Machine-learning estimates, not calculations

crystal	space group	system	functional	remark	result
rock-salt MgO	-	nearest-neighbor pair of a vacancy on the O site and S in place of one O atom	ML-predicted HSE06	shallow levels aren't counted	thermodynamic charge transition level (+1/0) from the valence band 3.9 eV
bixbyite In2O3	Ia-3	complex of germanium on the indium site and a Se_O substitution	surrogate HSE06	-	binding energy (positive if they attract) (between neutral defects) 0.41 eV
cubic InP	F-43m	one La atom in place of a host In atom adjacent to a single C interstitial	surrogate HSE06	shallow levels aren't counted	transition level above valence band (+1/0) 0.64 eV
zinc-blende SiGe	-	As on Ge's site next to a vacancy of Si, an ordered alloy	ML-predicted HSE06	shallow levels aren't counted	-1/-2 level relative to the VBM 0.86 eV
diamond-cubic Ge	-	single Cl interstitial immediately neighbouring a single F interstitial	estimated HSE06	-	binding energy (Fermi level at the valence band's top) 0.56 eV
β-Si3N4	P63/m	I on the N site next to a Be_i interstitial	ML-HSE06	shallow levels aren't counted	transition level for +4/+2 relative to the VBM 2.02 eV
TiSi2	Fddd	Ti-site B with an adjacent Ti vacancy, C54	estimated r2SCAN	-	rate-limiting migration barrier 3.19 eV
diamond cubic Si	-	Cr_i-O_i pair	estimated HSE06	shallow levels aren't counted	+1/0 level, VBM-referenced 1.13 eV